Approximate values from a learned model for real and hypothetical materials (not calculations).

We ran ML-r²SCAN+rVV10 with HSE06 band edges on Pbam Bi2Al4O9(100) on R-3m RbLaO2(10-14), fit 3 and found that its CBM of Bi₂Al₄O₉ relative to RbLaO₂ is -1.34 eV.

When SrAgP(101̄0) deposited on BaB₂O₄(112̄0) is calculated with ML-r²SCAN+rVV10 with HSE06 band edges, the CBM of SrAgP relative to BaB₂O₄ is -1.10 eV.

When MoSe₂(0001) deposited on CuGaSe₂(103) is calculated with ML-r²SCAN+rVV10 with HSE06 band edges, the CBM of MoSe₂ relative to CuGaSe₂ is 0.32 eV.

We ran ML-r²SCAN+rVV10 with HSE06 band edges on RbCl(100) deposited on BaSiO₃(001) and found that its CBM of RbCl relative to BaSiO₃ is -0.76 eV.